HoMg4Sb2(411) [Pnma, #62] was studied in ML-DFT (r2SCAN), where its surface formation energy equals 0.61 J/m2.

Within ML-r2SCAN+rVV10, Li2O(111) (Fm-3m) deposited on TiH2(101) (I4/mmm) (remark: this method failed a lab check) is found to have a separation work of 0.62 J/m2.

Within ML-r2SCAN+rVV10 with HSE06 band edges, Fe(In) in In2Se2S [Pnma, #62] (under the most favorable growth conditions for the defect) (remark: further charges may be stable) is found to have a formation energy for EF in the middle of the band gap of 0.64 eV.

Within ML-DFT (r2SCAN), the (Sn_Zr + Zr_Sn) defect complex in Zr6Sn2O [Fm-3m, #225] (charge: 0) is found to have a close anti-site pair energy of 2.44 eV.

non-crystalline P30Se32S38 (at.%) was studied in ML-r2SCAN+rVV10 (remark: a learned potential made the glass), where its density (d) equals 2.93 g/cm³.

Within ML-r2SCAN+rVV10 with HSE06 band edges, the AgMg(110)/SrSnO3(001) interface is found to have an n-type SBH of 0.02 eV.

Within ML-DFT (r2SCAN), the ZrO2/crystalline AlTc interface (remark: a learned potential made the glass; this method failed a lab check) is found to have an effective work function of 3.96 eV.

Within ML-DFT (r2SCAN), amorphous Hf68Ta24Si8 oxide (remark: a learned potential made the glass) is found to have a static dielectric constant of 17.3.

Within ML-r2SCAN+rVV10, the (100) surface of Y3AsTe3 [I4132] is found to have an ionization energy of 4.85 eV.

Within ML-DFT (r2SCAN), KNaSiF6(01-12) [P321, #150] (from the bulk band edges) is found to have an ionization energy of 9.22 eV.

SrW4O9 [C2/c, #15] was studied in ML-DFT (r2SCAN), where its predicted energy band gap equals 1.43 eV.

Within ML-r2SCAN+rVV10, VSb2Se7 [P-1, #2] is found to have an average electron effective mass of 1.42 m₀.